Estimates from a network trained on simulations for known or invented materials (not simulated directly)

With ML-r²SCAN+U shifted to the HSE06 gap, we obtain for Ca2FeF5 (C2/m) a V-number of 49.

Calculations on Cd7 F2 H12 (P-6) with ML-r²SCAN shifted to the HSE06 gap yield a V-number of 15.

With ML-r²SCAN+rVV10 shifted to the HSE06 gap, we obtain for Se18H17BrO2S (P-1) a V-number of 7.

Calculations on Am1 Cl6 Fr2 Na1 (P-1) with ML-r²SCAN+rVV10 shifted to the HSE06 gap yield a V-number of 45.

Calculations on As1 Mg2 Ni3 O7 (P1) with ML-r²SCAN+U shifted to the HSE06 gap yield a V-number of 14.

With ML-r²SCAN shifted to the HSE06 gap, we obtain for Gd2Hf3Ge2S7O6 (P-1) a V-number of 17.

With ML-r²SCAN+rVV10 shifted to the HSE06 gap, we obtain for Ag1 Br3 Cs1 K1 (P21/m) a V-number of 28.

Calculations on As1 H1 I6 (P-1) with ML-r²SCAN+rVV10 shifted to the HSE06 gap yield a V-number of 4.9.

Calculations on Br7 Ga1 Se1 (Pc) with ML-r²SCAN+rVV10 shifted to the HSE06 gap yield a V-number of 8.

With ML-r²SCAN+rVV10 shifted to the HSE06 gap, we obtain for barium iodide (Ibam) a V-number of 24.

With ML-r²SCAN shifted to the HSE06 gap, we obtain for K2PbNpO6 (C2/c) a V-number of 15.

Calculations on C10H6Br6CoN2 (P3) with ML-r²SCAN+rVV10 shifted to the HSE06 gap yield a V-number of 32.

With ML-r²SCAN+rVV10 shifted to the HSE06 gap, we obtain for Rb2HgSnBr6 (R-3) a V-number of 7.

Calculations on Na2 S6 Si2 Zn1 (Cc) with ML-r²SCAN shifted to the HSE06 gap yield a V-number of 23.

With ML-r²SCAN+U shifted to the HSE06 gap, we obtain for Cu4 F14 Sr1 Zn2 (Cmmm) a V-number of 56.

With ML-r²SCAN shifted to the HSE06 gap with spin–orbit coupling, we obtain for ordered Rb0.25K0.5Li0.25I (P2/m) a V-number of 26.

Calculations on F8 K1 Na2 Sr1 (P2/m) with ML-r²SCAN shifted to the HSE06 gap yield a V-number of 15.

Calculations on SrMnWO6 (P21/c) with ML-r²SCAN+U shifted to the HSE06 gap yield a V-number of 16.

With ML-r²SCAN+rVV10 shifted to the HSE06 gap, we obtain for Ge1 O8 Se2 (Amm2) a V-number of 42.

Calculations on Ba1 N4 Nb2 (Cc) with ML-r²SCAN shifted to the HSE06 gap yield a V-number of 12.

With ML-r²SCAN+rVV10 shifted to the HSE06 gap, we obtain for Au1 Cl4 Sb1 (P21/c) a V-number of 11.

With ML-r²SCAN+U shifted to the HSE06 gap, we obtain for Ba4 Cd1 O30 Ta10 (C2) a V-number of 28.

Calculations on Ag1 F3 Ni1 (C2/m) with ML-r²SCAN+U shifted to the HSE06 gap yield a V-number of 42.

Calculations on KTl2I3 (Immm) with ML-r²SCAN shifted to the HSE06 gap with spin–orbit coupling yield a V-number of 8.